Estimated by a model fitted to DFT

| Crystal | Case | Theory | Result |
|---|---|---|---|
| quartz-type GeO2 | Mo in interstitial configuration in the +1 charge state | ML-HSE06 | diffusion barrier 0.86 eV |
| wurtzite GaN | diffusing Nb interstitials in the +2 charge state | ML-estimated r2SCAN | migration energy 1.79 eV |